Estimates from a network trained on simulations (not simulated directly):

Calculations on the CoAl–CdZnTe2(001) interface with ML-r²SCAN yield an interface energy of 1.3 J/m². With ML-r²SCAN, we obtain for the Ta3Au–InAs(100) interface an interface energy of 0.6 J/m². Calculations on the PdSn–H-terminated diamond(110) interface with ML-r²SCAN yield an interface energy of 0.1 J/m². Calculations on TiB2 on ZnS(001) with ML-r²SCAN yield an interface energy of 1.5 J/m². Calculations on the GdB6–O-terminated diamond(110) interface with ML-r²SCAN yield an interface energy of -3.6 J/m². With ML-r²SCAN, we obtain for the TiRu–ZnTe(001) interface an interface energy of 1.2 J/m². With ML-r²SCAN, we obtain for the ScB2–AlN(000-1) interface an interface energy of 1.4 J/m². With ML-r²SCAN, we obtain for PtSi on InP(001) an interface energy of 0.7 J/m². With ML-r²SCAN, we obtain for the AgZn–ZnTe(001) interface an interface energy of 0.7 J/m². With ML-r²SCAN, we obtain for the RhGa–Si(110) interface, with Al segregated at the interface an interface energy of 0.2 J/m². With ML-r²SCAN, we obtain for ZrRh3 on Si(110) an interface energy of -1.2 J/m². With ML-r²SCAN, we obtain for the RhPb2–Ge(111) interface an interface energy of 0.3 J/m². Calculations on the Sc5Si3–Ga2AsP(110) interface with ML-r²SCAN yield an interface energy of -0.5 J/m². With ML-r²SCAN, we obtain for the ScGa–Si(110) interface, with Te segregated at the interface an interface energy of 0.2 J/m². Calculations on the YSb–ZnTe(001) interface with ML-r²SCAN yield an interface energy of -0.1 J/m². Calculations on the VSb2–InAlAs2(001) interface with ML-r²SCAN yield an interface energy of 0.8 J/m². Calculations on the Ta2C–InP(100) interface with ML-r²SCAN yield an interface energy of 0.8 J/m². Calculations on the Zn–AlSb(001) interface with ML-r²SCAN yield an interface energy of 0.6 J/m². With ML-r²SCAN, we obtain for the Ni3Sb–InAs(100) interface an interface energy of 0.7 J/m². With ML-r²SCAN, we obtain for the PtGa2–4H-SiC(000-1) interface an interface energy of 1.6 J/m². With ML-r²SCAN, we obtain for the Sc5Si3–AlGaN2(10-10) interface an interface energy of -0.2 J/m². With ML-r²SCAN, we obtain for the ZrIr2–GaAs(100) interface an interface energy of 0.8 J/m². With ML-r²SCAN, we obtain for the ScPd–6H-SiC(0001) interface an interface energy of 1.5 J/m². Calculations on the Nb5Si3–GaSb(100) interface with ML-r²SCAN yield an interface energy of 1.2 J/m².